These calculated values have been blurred a little, so none is exact

When interstitial Na atoms [+1] in Ga2O3 [C2/m] (β-phase) is calculated with approximate r2SCAN, the energy barrier for diffusion (excluding formation) (along [0 1 0]) is 0.46 eV.
When the Te_As-V_As pair in zinc-blende AlAs [F-43m] is calculated with approximate HSE06 (remark: Te_As–v_As can rearrange into a lower defect), the binding energy with the Fermi level at the valence band's top is -0.82 eV.